ML-r2SCAN predicts that TiFeB4 (P4mm) has a volume dependence of the magnetic moment, ∂ln m/∂ln V of 2.95. ML-r2SCAN gives Pb2OIF (Cmme) an ionic dielectric constant of 20.5. ML-r²SCAN and r²SCAN+rVV10 gives NdO(NO3) (Pcca) a highest longitudinal-optic (LO) polar mode frequency of 1686 1/cm. ML-r2SCAN gives CaPdO3 (C2221) a predicted change in band gap per unit volumetric strain of -1.14 eV.